Output of a DFT surrogate for real and hypothetical materials (not calculations)

ML-r²SCAN run on TiSb (I41md), V_Ti×, titanium chemical potential at its upper limit finished: ΔEf = 1.7 eV